Estimates for ideal, clean interfaces

Crystal; Functional; Remark; Work of separation [J/m^2]
P63/mcm Zr5Si3(10-10) on Fm-3m YH2(111); ML-estimated r²SCAN+rVV10; -; 2.2
film of Pnma Sb₂Se₃(100) on Cmc2₁ ZrGeTe₄(010); ML-estimated r²SCAN+rVV10; -; 0.3
film of Pm3̄m Pd₃Sn(100) on Fm3̄m Rh(111); ML-estimated r²SCAN+rVV10; -; 3.8
Fm-3m Al(100) on I-42d CuGaS2(110); ML-estimated r²SCAN+rVV10; this method failed a lab check: work of separation; 0.9
film of Fm3̄m VN(100) on P3̄m1 Sc₂C(101̄0); ML-estimated r²SCAN+rVV10; -; 2.1
film of I4/mmm Pt₂Si(112) on P6₃/mmc Ta₂GaC(0001); ML-estimated r²SCAN+rVV10; -; 4.6
film of Pm3̄m BaNbO₃(100) on Fm3̄m Cu(110); ML-estimated r²SCAN+rVV10; -; 1.6
film of P6₃/mmc Ho(0001) on Pnma HfSi(110); ML-estimated r²SCAN+rVV10; -; 2.9
film of I4/mcm CoSn₂(110) on Fdd2 PdF₄(010); ML-estimated r²SCAN+rVV10; this method failed a lab check: work of separation; 4.5
O-terminated PdCoO₂(0001) with a Pd(001) overlayer; ML-estimated r²SCAN+rVV10; this method has passed no lab check, and failed one on pairs that react; 2.5
I4/mmm XeF2(101) on Fm-3m Li2Se(110); ML-estimated r²SCAN+rVV10; -; 1
film of I4/mcm CoSn₂(110) on P3̄m1 Ta₂C(0001); ML-estimated r²SCAN+rVV10; -; 3.7
GaN(112̄0) with a K(110) overlayer; ML-estimated r²SCAN+rVV10; this method failed its lab check; 0.8
film of P6/mmm NbB₂(112̄0) on P6/mmm VB₂(101̄1); ML-estimated r²SCAN+rVV10; -; 3.6
film of P3̄m1 Co₂AlSi₂(011̄1) on P4₂/mnm SnO₂(101); ML-estimated r²SCAN+rVV10; this method failed a lab check: work of separation; 2.3
film of Pm3̄m Ni₃Si(110) on P2₁3 PtAl(110); ML-estimated r²SCAN+rVV10; -; 4.3